Surrogate-model predictions

the NiAl(110)–fluorite-structured SrF2(111) interface was studied in estimated r2SCAN+rVV10 (remark: this method failed a lab check: a work of adhesion's change between two substrates), where its work of separation (WoS) equals 0.52 J m-2.